ML-DFT-r2SCAN gives a film of crystalline Ag<sub>3</sub>Ta on HfO<sub>2</sub> (remark: a learned potential made the glass; this method failed a lab check) an effective work function of 3.94 eV.

ML-r2SCAN with HSE06 band edges gives O vacancy in Sr3In2O6 (space group I4/mmm) (in the growth that favours it most) (remark: further charges may be stable) a formation energy with Fermi level in mid gap of -0.72 eV.

ML-DFT-r2SCAN predicts that the interface between OsO<sub>2</sub> and 3C-SiC(110) has an interface energy of -3.21 J/m².

ML-DFT-r2SCAN gives a neutral B vacancy in LaFeB (space group P4/nmm) (B-rich) a formation energy of 2.40 eV.

ML-DFT-r2SCAN predicts that the (111) surface of Ti<sub>3</sub>InO (space group Pm-3m, #221) has a surface energy of 1.51 J/m².

an ML model of the study of adsorption in HSE06+D4 (starting from r2SCAN's structures) gives the (100) surface of Zr<sub>4</sub>VSiSb<sub>2</sub> (space group I4/mcm, #140) an adsorption energy of CO by HSE06+D4 of -3.06 eV.

ML-r2SCAN with HSE06 band edges gives the interface between WNi<sub>4</sub> and β-Ga<sub>2</sub>O<sub>3</sub>(100) (remark: this method failed a lab check) an electron barrier of 0.47 eV.

ML-r2SCAN with HSE06 band edges gives the Va<sub>W</sub> defect in Ca<sub>2</sub>MgWO<sub>6</sub> (space group P2<sub>1</sub>/c, #14) (remark: further charges may be stable) a transition level above valence band (0/-1) of 2.38 eV.

ML-r2SCAN+rVV10 with HSE06 band edges predicts that W(110) on a MgCO<sub>3</sub>(10−14) substrate has an electron barrier of 2.47 eV.

ML-r2SCAN+rVV10 predicts that Zn(0001) on an OsO<sub>2</sub>(101) substrate (remark: this method failed a lab check) has a work of separation of 1.40 J/m².

ML-r2SCAN+U gives La<sub>2</sub>TbTiO<sub>6</sub> (space group P2<sub>1</sub>/c, #14) a formation energy of -3.69 eV per atom.

ML-r2SCAN+rVV10 predicts that C<sub>2</sub>H<sub>6</sub>N<sub>2</sub>O (space group P2<sub>1</sub>2<sub>1</sub>2<sub>1</sub>, #19) has an estimated band gap of 5.43 eV.

ML-DFT-HSE06 predicts that RbNaTeF<sub>6</sub> (space group P312, #149) has an estimated band gap of 5.41 eV.

ML-r2SCAN+rVV10, without spin-orbit coupling, averaged at 300 K, over all directions gives NaKAs<sub>3</sub> (space group Cm, #8) a mean hole mass of 0.70 mₑ.

ML-DFT-HSE06 predicts that the O<sub>i</sub> defect in Sn<sub>3</sub>ZrO<sub>8</sub> (space group P-1, #2) (remark: further charges may be stable) has a transition level above valence band (+1/0) of 1.00 eV.

ML-r2SCAN+U and HSE06 predicts that Ca<sub>2</sub>Ge<sub>3</sub>O<sub>8</sub> (space group C2/m, #12) has a static dielectric constant of 10.4.

ML-r2SCAN with hybrid band edges gives a film of Al<sub>0.5</sub>Hf<sub>0.5</sub>O<sub>1.27</sub>N<sub>0.32</sub> on Si<sub>3</sub>Ge (remark: a learned potential made the glass; this method failed a lab check) an electron barrier of 1.53 eV.

ML-DFT-r2SCAN predicts that the (101) surface of BaAl<sub>2</sub>S<sub>4</sub> (space group Cccm, #66) (from the bulk band edges) has an ionization potential of 6.48 eV.

ML-r2SCAN, quasi-harmonic to first order predicts that Sr6PN2 (space group R-3) has a mean linear thermal expansion at 300 K by r2SCAN of 13.5 10⁻⁶/K.

ML-r2SCAN+rVV10 gives Sr<sub>2</sub>Ni<sub>4</sub>Sb<sub>3</sub>Rh<sub>2</sub> (space group Amm2, #38) a plasma frequency of 2.84 eV.

an ML model of a dielectric-dependent hybrid+SOC gives the LaAl<sub>x</sub>Sc<sub>1−x</sub>O<sub>3</sub> (x = 0.75)/AgTa<sub>x</sub>Nb<sub>1−x</sub>O<sub>3</sub> (x = 0.5) heterojunction (substrate: LSAT(001)) (remark: this method failed a lab check) a hole barrier from the first layer into the second of -0.91 eV.

ML-r2SCAN+rVV10 gives I4<sub>1</sub>md NbP(001) on F-43m LuNiSb(110) (remark: this method failed a lab check) a work of separation of 3.19 J/m².

an ML model of the study of adsorption in HSE06 (starting from r2SCAN+rVV10's structures) gives the (111) surface of Mn<sub>3</sub>Sn (space group Pm-3m, #221) an adsorption energy of O by HSE06 of -1.00 eV.

ML-r2SCAN+U gives KCa<sub>2</sub>PuO<sub>6</sub> (space group R3, #146) a shear modulus of 34.5 GPa.